A fitted model's guesses for real and hypothetical materials (not simulated directly):

At the ML-HSE level, I4PbSr (C2/m, No. 12) shows a predicted E_g^dir of 3.6 eV.
At the ML-HSE level, AlCu2O4Sc (P-3m1, No. 164) shows a predicted E_g^dir of 3.7 eV.
At the ML-r2SCAN+rVV10 level, GeHfTe4 (Cmc21, No. 36) shows a predicted E_g^dir of 0.6 eV.
According to ML-HSE, La4LiO8Pd (Cmmm, No. 65) has a predicted E_g^dir of 1.4 eV.
At the ML-HSE level, CaO5Zr2 (Cmcm, No. 63) shows a predicted E_g^dir of 5.9 eV.
At the ML-HSE level, K2S (Fm-3m) shows a predicted E_g^dir of 3.5 eV.
At the ML-HSE level, Br6IrK2Rb (R-3, No. 148) shows a predicted E_g^dir of 3.4 eV.
At the ML-HSE06+D3 level, P2Sb4Zn9 (C2/m, No. 12) shows a predicted E_g^dir of 0.5 eV.
At the ML-HSE level, Br4CsPdTl (Pmmm, No. 47) shows a predicted E_g^dir of 2.4 eV.
According to ML-HSE, CCa2O4 (Fd-3m, No. 227) has a predicted E_g^dir of 6.2 eV.
According to ML-r²SCAN, HLaO4Pb (P212121, No. 19) has a predicted E_g^dir of 2.2 eV.
At the ML-HSE level, Br6CrTi (P-31c, No. 163) shows a predicted E_g^dir of 2.2 eV.
According to ML-r2SCAN+rVV10, AsSb3Se6 (P-1, No. 2) has a predicted E_g^dir of 1.0 eV.
According to ML-r²SCAN, AlNbO4 (I41md) has a predicted E_g^dir of 2.6 eV.
At the ML-r2SCAN+U+rVV10 level, CrF7V (Imma, No. 74) shows a predicted E_g^dir of 1.4 eV.
According to ML-r2SCAN+U, Cu2LuO4Y (R-3m, No. 166) has a predicted E_g^dir of 3.1 eV.
At the ML-r2SCAN+U level, Mg10Mn3Nb5Cr2O30 (P-1) shows a predicted E_g^dir of 0.9 eV.
According to ML-HSE, O6RhSc3 (P-1, No. 2) has a predicted E_g^dir of 3.6 eV.
At the ML-r²SCAN level, F7Pd2Tl (P-1, No. 2) shows a predicted E_g^dir of 0.8 eV.
At the ML-HSE level, GeO4Ti (I41md, No. 109) shows a predicted E_g^dir of 3.1 eV.
At the ML-HSE level, Bi3Mo4Ge3Sb8 (P3) shows a predicted E_g^dir of 0.7 eV.
At the ML-r2SCAN+rVV10 level, MnTe3 (P212121, No. 19) shows a predicted E_g^dir of 0.5 eV.
At the ML-r2SCAN+rVV10 level, GaLaS3TeZn (P1, No. 1) shows a predicted E_g^dir of 1.9 eV.
According to ML-r²SCAN, Al2Ba6GdNb3O18 (P2/m, No. 10) has a predicted E_g^dir of 3.2 eV.
At the ML-r2SCAN+rVV10 level, NaRhS2Se (Cmc21, No. 36) shows a predicted E_g^dir of 1.1 eV.
According to ML-r2SCAN+U, Cu2HgO4Rb4 (C2/m, No. 12) has a predicted E_g^dir of 2.1 eV.
At the ML-r²SCAN level, Ag2KSe3TeV (P1, No. 1) shows a predicted E_g^dir of 0.7 eV.
At the ML-r2SCAN+U level, Cr12Ni8O48Rb5Tl3 (P1, No. 1) shows a predicted E_g^dir of 2.2 eV.
According to ML-r²SCAN, F24KTc4Tl3 (Cm, No. 8) has a predicted E_g^dir of 1.7 eV.
At the ML-r2SCANh level, HgRb2S (Fm-3m, No. 225) shows a predicted E_g^dir of 2.9 eV.
According to ML-r2SCAN+rVV10, C6H11ClVO2Rh (P-1, No. 2) has a predicted E_g^dir of 2.4 eV.
According to ML-r²SCAN, ordered Ga1.5Al1.5YO6 (Ia-3d, No. 230) has a predicted E_g^dir of 4.2 eV.